- Cs3YMo3O12 (space group Pnma): ML-r2SCAN shifted to the HSE06 gap direct absorption onset at α = 10 μm⁻¹ 5.81 eV
- intermetallic ZrTiMn$_{11}$ (space group Imm2): ML-DFT (r2SCAN) elastic stiffness C13 28 GPa
- intermetallic CuPd$_{7}$Sn$_{2}$ (space group P$\bar{6}$m2): ML-DFT (r2SCAN) width of the hyperbolic region 0.000 eV
- Ti$_{2}$CrCu$_{4}$W$_{2}$O$_{13}$ (space group Cm): ML-r2SCAN+U electron m* (∥ c) 2.54 m_0
- YBBr$_{2}$ (space group I$\bar{4}$2d), at 300 K: ML-DFT (r2SCAN) c-axis lattice thermal conductivity 1.60 W m⁻¹ K⁻¹
- intermetallic LaScMgAg (space group P4mm): ML-DFT (r2SCAN) interband contribution to ε$_{2}$ at 0.75 eV 50.3
- B$_{2}$S$_{2}$O$_{9}$ (space group C2): ML-r2SCAN shifted to the HSE06 gap predicted absorption onset energy minus bandgap 0.615 eV
- Ba$_{2}$MgVSe$_{2}$O$_{10}$ (space group Pnma): ML-DFT (r2SCAN) m*$_{DOS}$,h 13.6 m_0
- AgZn on Ge(110): ML-r2SCAN with HSE06 band edges (remark: this method failed a lab check) p-type Schottky barrier height -0.01 eV
- V4W3Cr2 (space group C2/m): ML-DFT (r2SCAN) interband contribution to ε$_{2}$ at 1.25 eV 32.0
- monoclinic ZrMo$_{2}$O$_{8}$(001)/orthorhombic Ag$_{2}$GeS$_{3}$(100) junction: ML-r2SCAN+rVV10 with HSE06 band edges conduction band offset (ZrMo$_{2}$O$_{8}$ relative to Ag$_{2}$GeS$_{3}$) -0.19 eV
- Pd(001)/C49-structured HfSi$_{2}$(101) interface: ML-r2SCAN+rVV10 (remark: this method failed a lab check) Young's contact angle 3 degrees
- zirconium indium bismuth sulfide Zr$_{3}$In$_{2}$Bi$_{2}$S$_{15}$ (space group Cmcm): ML-r2SCAN+rVV10 predicted volumetric deformation potential of the energy gap 1.92 eV
- YPSe4 (space group P-1): ML-r2SCAN and r2SCAN+rVV10 electronic polarizability 24.3 Å³ per formula unit
- non-crystalline W$_{0.81}$Si$_{0.19}$O$_{2.81}$: ML-r2SCAN+rVV10 (remark: a learned potential made the glass) cation coordination number (mean) 4.89
- Be$_{3}$Zn$_{5}$Si$_{2}$Se$_{12}$ (space group P1): ML-DFT (r2SCAN) predicted band gap with SOC 2.62 eV
- intermetallic Zn$_{4}$Mo$_{3}$Cr$_{2}$ (space group C2/m): ML-DFT (r2SCAN) Debye sound velocity v$_{D}$ 3.33 km/s
- P6/mmm TaB2(10-12) on Pnnm FeP2(010): ML-r2SCAN+rVV10 minimum distance across the interface d$_{min}$ 2.12 Å
- Ag2ZnSiSe4 (space group I-4): ML-r2SCAN+rVV10 lattice vibrational free energy at 50 K 27.6 meV/atom
- LaRhO3 (space group P63cm), neutral Rh vacancy, Rh-rich: ML-DFT (r2SCAN) energy of formation with atoms fixed at their unrelaxed positions 4.52 eV
- K3H2F (space group P-3m1): ML-DFT (r2SCAN) E$_{g}$ (r2SCAN, no SOC) 4.07 eV
- Cs$_{6}$Mg$_{7}$CdSb$_{7}$P$_{3}$ (space group Cm): ML-r2SCAN+rVV10 crystal density 4.34 g/cc
- Ag2CdSiS4 (space group Pmn21): ML-r2SCAN+rVV10 shifted to the HSE06 gap limiting efficiency of a 0.5-micrometre-thick solar cell based on the direct absorption spectrum 10.7 %
- Np$_{4}$Ir$_{2}$PTe (space group P2/m): ML-r2SCAN+rVV10 elastic stiffness C44 47.2 GPa